Machine-learning estimates, not calculations

ML-r²SCAN+rVV10 predicts that cubic LaN (100) covered by monoclinic NdSe2 (100) has a work of separation of 0.8 J/m2.

ML-r²SCAN+rVV10 gives cubic KTaO3 (100) covered by tetragonal SrO2 (001) a work of separation of 0.37 J/m2.

ML-r²SCAN+rVV10 predicts that orthorhombic NdScO3 (100) covered by cubic RhSi (110) (remark: this method failed a lab check: work of separation) has a work of separation of 1.55 J/m2.

ML-r²SCAN+rVV10 predicts that the Rh (001)–TiSi (110) interface (remark: this method has passed no lab check, and failed one on pairs that react) has a work of separation of 4.77 J/m2.

ML-r²SCAN+rVV10 gives cubic CdS (100) covered by rhombohedral CuInO2 (11-20) a work of separation of 0.91 J/m2.

ML-r²SCAN+rVV10 predicts that cubic KBr (100) covered by rhombohedral Y2C (0001) (remark: this method failed a lab check: work of separation) has a work of separation of 0.4 J/m2.

ML-r²SCAN+rVV10 predicts that cubic VIr3 (100) covered by cubic HoTe (100) has a work of separation of 3 J/m2.

ML-r²SCAN+rVV10 predicts that P63mc BeO(11-20) on R-3m ScAlCO(01-12) has a work of separation of 1.23 J/m2.

ML-r²SCAN+rVV10 predicts that tetragonal AgYTe2 (001) covered by orthorhombic TiB (001) (remark: this method failed a lab check: work of separation) has a work of separation of 1.75 J/m2.

ML-r²SCAN+rVV10 predicts that P6/mmm NbAu2(11-20) on I-42d CuAlS2(101) (remark: this method failed a lab check: work of separation) has a work of separation of 1.59 J/m2.

ML-r²SCAN+rVV10 predicts that Pnma ZrPtGe(100) on Fd-3m YRh2(110) has a work of separation of 4.3 J/m2.

ML-r²SCAN+rVV10 predicts that cubic Na2Te (110) covered by hexagonal WC (10-11) (remark: this method failed a lab check: work of separation) has a work of separation of 1.09 J/m2.

ML-r²SCAN+rVV10 gives cubic Ca3SnO (110) covered by trigonal PbSb2O6 (10-12) a work of separation of 2.48 J/m2.

ML-r²SCAN+rVV10 gives hexagonal InGaO3 (10-12) covered by tetragonal WSi2 (001) (remark: this method failed a lab check: work of separation) a work of separation of 2.39 J/m2.

ML-r²SCAN+rVV10 predicts that Pbam Ca2SnO4(010) on Cmcm AgCuS(010) has a work of separation of 0.79 J/m2.

ML-r²SCAN+rVV10 predicts that cubic CrN (100) covered by cubic Ti3AlN (100) (remark: this method failed a lab check: work of separation) has a work of separation of 4.56 J/m2.

ML-r²SCAN+rVV10 predicts that tetragonal Ca2ZnN2 (001) covered by cubic LaMg3 (100) (remark: this method failed a lab check: work of separation) has a work of separation of 1.75 J/m2.

ML-r²SCAN+rVV10 predicts that the Al (001)–GaPO4 (01−12) interface (remark: this method failed a lab check: a work of adhesion's change between two substrates) has a work of separation of 1.17 J/m2.

ML-r²SCAN+rVV10 predicts that trigonal BaMg2Bi2 (0001) covered by rhombohedral Bi2Te3 (0001) has a work of separation of 0.36 J/m2.

ML-r²SCAN+rVV10 gives cubic LiGa (100) covered by cubic LaMg2 (111) a work of separation of 1.74 J/m2.

ML-r²SCAN+rVV10 predicts that cubic NdSe (100) covered by tetragonal Ni3P (110) has a work of separation of 2.04 J/m2.

ML-r²SCAN+rVV10 gives tetragonal AuBr (001) covered by rhombohedral Bi2Se3 (0001) a work of separation of 0.19 J/m2.

ML-r²SCAN+rVV10 predicts that Cmmm Ta5B6(010) on F-43m CdTe(100) (remark: this method failed a lab check: work of separation) has a work of separation of 1.75 J/m2.

ML-r²SCAN+rVV10 gives hexagonal TiB2 (0001) covered by orthorhombic TaB (001) a work of separation of 5.14 J/m2.

ML-r²SCAN+rVV10 gives cubic CsAu (110) covered by tetragonal Sn (110) (remark: this method failed a lab check: work of separation) a work of separation of 0.71 J/m2.

ML-r²SCAN+rVV10 gives F-43m Li2AgSb(110) on P4/nmm NdSF(001) a work of separation of 0.72 J/m2.

ML-r²SCAN+rVV10 gives cubic Ag (100) covered by hexagonal Zr (10-11) a work of separation of 2.85 J/m2.

ML-r²SCAN+rVV10 gives orthorhombic SrN6 (011) covered by cubic YPt3 (100) (remark: this method failed a lab check: work of separation) a work of separation of 0.74 J/m2.

ML-r²SCAN+rVV10 gives hexagonal WN (10-10) covered by hexagonal Ti3Al (0001) a work of separation of 3.95 J/m2.

ML-r²SCAN+rVV10 gives orthorhombic GeSe (001) covered by hexagonal Ru (10-10) (remark: this method failed a lab check: work of separation) a work of separation of 2.7 J/m2.

ML-r²SCAN+rVV10 predicts that monoclinic MoO2 (100) covered by monoclinic TiO (001) has a work of separation of 2.7 J/m2.

ML-r²SCAN+rVV10 gives tetragonal CdAs2 (100) covered by trigonal Mg3Sb2 (10-11) a work of separation of 0.91 J/m2.